Values estimated by a neural network for real and hypothetical materials:

Compound; Method; Remark; ΔE_form [eV per atom]
amorphous Sn0.66Al0.3In0.04O1.83; ML-r2SCAN+rVV10; a learned potential made the glass; -2.13